Estimates, from a fitted model

// Ca0.06Sr0.94O: ML-estimated E_g^dir is 5.20 electron volts
Rb2WO6H4 (room temperature) — ML-estimated minimum direct gap: 5.31 eV